compound, theory, interface energy [J/m²]
cobalt disilicide/indium phosphide (001), ML-r²SCAN, 1.45
Er₅Ga₃/3C-SiC(110), ML-r²SCAN, 1.49
ditantalum boride/zinc oxide (101̄0), ML-r²SCAN, 0.36
RhSb/InAlAs₂(110), ML-r²SCAN, 0.66
Ta₂Ni/gallium nitride (0001), ML-r²SCAN, 0.82
IrGe/aluminum phosphide (001), ML-r²SCAN, 0.93
erbium antimonide/H-terminated diamond(111), ML-r²SCAN, 0.08
erbium/gallium nitride (0001̄), ML-r²SCAN, -3.20